Surrogate-model predictions

## ZnTe [F-43m], Se migration by the interstitial mechanism, zinc-blende, charge -2
surrogate hybrid DFT (HSE06) results
migration barrier: 1.16 eV

## hafnon (HfSiO₄), P_Si–S_O center
ML-estimated hybrid DFT (HSE06) results
remark: shallow levels aren't counted
transition level ε(-1/-3) measured from the VBM: 6.3 eV

## ZrSiO₄ [I4₁/amd], Na_Zr–Sc_Zr center
ML-estimated hybrid DFT (HSE06) results
E_b (Na_Zr[-1] + Sc_Zr[-1] → (Na_Zr–Sc_Zr)[-2], positive if bound): -0.06 eV

## YOF [R3̄m], interstitial tin (Snᵢ) diffusion, rhombohedral, 2+ charge state
surrogate DFT (r2SCAN) results
migration barrier: 1.91 eV

## ceria (CeO₂) [Fm3̄m], Na_Ce–Hᵢ center
ML-estimated hybrid DFT (HSE06) results
remark: shallow levels aren't counted
transition level ε(+1/0) measured from the VBM: 0.71 eV

## bixbyite In₂O₃ [Ia3̄], Mo_In–Cuᵢ center
ML-predicted hybrid DFT (HSE06) results
remark: shallow levels aren't counted
transition level ε(+4/+3) measured from the VBM: 1.19 eV

## C [Fd3̄m], S_C–Cuᵢ center
ML-predicted hybrid DFT (HSE06) results
E_b (S_C[+2] + Cuᵢ[+1] → (S_C–Cuᵢ)[+3], positive if bound): -2.4 eV

## 2H-AlN, germanium dopant on an aluminum site adjacent to an interstitial vanadium atom
ML-predicted hybrid DFT (HSE06) results
remark: shallow levels aren't counted
transition level ε(+4/+3) measured from the VBM: 1.06 eV